Machine-learning estimates, not calculations

Task: estimate the surrogate HSE06 hybrid DFT result for the Na_Al-Mn_Al associate in AlN.
Answer: binding energy Eb (neutral pair from neutral constituents, positive if bound) 1.66 eV

Q: What does ML-estimated HSE06 hybrid DFT give for the La_Zr-C_Zr associate in monoclinic ZrO2 (space group #14)?
A: The binding energy Eb (C_Zr³⁺ + La_Zr⁰ → (C_Zr-La_Zr)³⁺, positive if bound) is 1.25 eV.

Task: estimate the surrogate HSE06 hybrid DFT result for the Te_O-Ge_Hf associate in ordered Hf0.5Zr0.5O2 (space group #7) (compositionally ordered alloy).
Answer: binding energy Eb (Ge_Hf⁰ + Te_O⁴⁺ → (Ge_Hf-Te_O)⁴⁺, positive if bound) 1.94 eV

Task: estimate the ML-HSE06 hybrid DFT result for the Cu_i-P_Zn associate in ZnSe.
Answer: binding energy Eb (neutral pair from neutral constituents, positive if bound) 1.79 eV

Q: What does surrogate HSE06 hybrid DFT give for Ga on Sb's site next to interstitial Cr in zinc-blende GaSb (space group F-43m)?
A: The binding energy Eb (neutral pair from neutral constituents, positive if bound) is 1.68 eV.

Task: estimate the estimated HSE06 hybrid DFT result for the Cl_As-Al_Ga associate in GaAs.
Answer: binding energy Eb (Al_Ga⁰ + Cl_As⁰ → (Al_Ga-Cl_As)⁰, positive if bound) 0.36 eV

Task: estimate the estimated HSE06 hybrid DFT result for a defect pair of a vanadium interstitial and a H interstitial in alpha-quartz SiO2.
Answer: binding energy Eb (H_i⁻ + vanadium_i⁰ → (H_i-vanadium_i)⁻, positive if bound) 0.77 eV

Task: estimate the ML-estimated HSE06 hybrid DFT result for the Ta_Ga-Sn_Ga associate in GaN.
Answer: binding energy Eb (neutral pair from neutral constituents, positive if bound) 0.15 eV

Q: What does estimated HSE06 hybrid DFT give for the Fe_Sn-F_O associate in α-SnO?
A: The binding energy Eb (Fermi energy at the valence band edge, positive if bound) is -0.26 eV.

Task: estimate the estimated HSE06 hybrid DFT result for the W_B-Cd_B associate in zinc-blende BN.
Answer: binding energy Eb (neutral pair from neutral constituents, positive if bound) 4.29 eV

Task: estimate the ML-HSE06 hybrid DFT result for the Mn_i-W_Ga associate in β-Ga2O3.
Answer: binding energy Eb (Fermi level at the host's own trapped hole's level, positive if bound) -3.04 eV

Q: What does estimated HSE06 hybrid DFT give for the Zn_i-Al_Zn associate in ZnO?
A: The binding energy Eb (Fermi energy at the valence band edge, positive if bound) is -1.08 eV.

Q: What does surrogate HSE06 hybrid DFT give for the P_S-Cl_S associate in zinc-blende ZnS (space group #216)?
A: The binding energy Eb (Fermi energy at mid-gap, positive if bound) is 0.5 eV.

Q: What does ML-estimated HSE06 hybrid DFT give for the Ni_i-N_i associate in Si?
A: The binding energy Eb (N_i⁻ + Ni_i⁰ → (N_i-Ni_i)⁻, positive if bound) is 0.86 eV.

Q: What does surrogate HSE06 hybrid DFT give for the Zr_Si-Nb_Si associate in sinoite (Si2N2O)?
A: The binding energy Eb (Fermi energy at the conduction band edge, positive if bound) is -0.47 eV.

Task: estimate the ML-HSE06 hybrid DFT result for the Zn_Ge-Ga_Ge associate in Ge.
Answer: binding energy Eb (Ga_Ge⁻ + Zn_Ge²⁻ + h⁺ → (Ga_Ge-Zn_Ge)²⁻, positive if bound) -0.38 eV

Task: estimate the ML-estimated HSE06 hybrid DFT result for La on Al's site next to interstitial Ni in θ-Al2O3 (space group C2/m).
Answer: binding energy Eb (La_Al⁰ + Ni_i²⁺ → (La_Al-Ni_i)²⁺, positive if bound) 0.37 eV

Task: estimate the ML-HSE06 hybrid DFT result for the Co_i-Va_Hf associate in monoclinic HfO2 (space group #14).
Answer: binding energy Eb (Fermi energy at the conduction band edge, positive if bound) 1.23 eV

Q: What does ML-estimated HSE06 hybrid DFT give for the Ge_Si-Ga_C associate in 4H-SiC?
A: The binding energy Eb (Ga_C⁰ + Ge_Si⁰ → (Ga_C-Ge_Si)⁰, positive if bound) is 0.06 eV.

Q: What does surrogate HSE06 hybrid DFT give for the O_i-C_In associate in CuAu-I ordered In0.5Ga0.5As (space group #115) (compositionally ordered alloy)?
A: The binding energy Eb (neutral pair from neutral constituents, positive if bound) is 0.66 eV.

Task: estimate the surrogate HSE06 hybrid DFT result for the Zr_Zn-Mg_Zn associate in InGaZnO4 (space group #10) (compositionally ordered alloy).
Answer: binding energy Eb (neutral pair from neutral constituents, positive if bound) 0.07 eV

Q: What does ML-estimated HSE06 hybrid DFT give for a defect pair of a vanadium interstitial and a C interstitial in ceria (CeO2) (space group #225)?
A: The binding energy Eb (C_i⁴⁺ + vanadium_i³⁺ → (C_i-vanadium_i)⁷⁺, positive if bound) is -1.17 eV.

Q: What does estimated HSE06 hybrid DFT give for the Sn_La-Ca_La associate in hexagonal La2O3 (space group #164)?
A: The binding energy Eb (Fermi energy at the conduction band edge, positive if bound) is -0.18 eV.

Task: estimate the surrogate HSE06 hybrid DFT result for Mg on C's site next to interstitial Cl in C (space group Fd-3m).
Answer: binding energy Eb (Fermi energy at the conduction band edge, positive if bound) 1.21 eV